Surrogate-model predictions

compound & method & remark & work of separation (WoS) [J/m^2] \\
\hline
CsCl-type NdCd(110) on a rhombohedral Bi2GeTe4(0001) substrate & surrogate r²SCAN+rVV10 & this method failed a lab check: work of separation & 1.3 \\
L10 MnPt(110) on a CsCl-type YbIn(100) substrate & surrogate r²SCAN+rVV10 & - & 2.7 \\
tetragonal Sr4As2O(001) on a hexagonal MgTe(11-20) substrate & surrogate r²SCAN+rVV10 & - & 0.6 \\
cubic YbHg(100) on a fcc Rh(111) substrate & surrogate r²SCAN+rVV10 & - & 3.5 \\
cubic NdSe(100) on a cubic CsCl(100) substrate & surrogate r²SCAN+rVV10 & this method failed a lab check: work of separation & 0.5 \\
tetragonal CoPt(101) on a MAX-phase Ti2GaN(0001) substrate & surrogate r²SCAN+rVV10 & - & 5.5 \\
hexagonal Ru(10-10) on a rhombohedral CaSnF6(11-20) substrate & surrogate r²SCAN+rVV10 & this method failed a lab check: work of separation & 0.8 \\
Cmcm ScGe(111) on Immm Sr2PdO3(001) & surrogate r²SCAN+rVV10 & this method failed a lab check: work of separation & 0.9 \\
hexagonal WSe2(0001) on a Ruddlesden-Popper Ba2ZrS4(110) substrate & surrogate r²SCAN+rVV10 & - & 0.2 \\
monoclinic MgV2O6(10-1) on an orthorhombic GeS(100) substrate & surrogate r²SCAN+rVV10 & - & 0.5 \\
β′-TaRu(111) on a L10 NbIr(101) substrate & surrogate r²SCAN+rVV10 & - & 4.5 \\
cubic NaCl(100) on an orthorhombic La3TaO7(100) substrate & surrogate r²SCAN+rVV10 & - & 0.7 \\
fcc Ni(111) on a hexagonal ZrNi3(10-11) substrate & surrogate r²SCAN+rVV10 & - & 4.1 \\
cubic Si(100) on a mullite-type Bi2Al4O9(010) substrate & surrogate r²SCAN+rVV10 & - & 1.4 \\
Cmcm Pd3Te2(010) on Fm-3m InTe(111) & surrogate r²SCAN+rVV10 & - & 1.5 \\
Fm-3m Cu(100) on P6/mmm BaAg5(10-10) & surrogate r²SCAN+rVV10 & - & 2.4 \\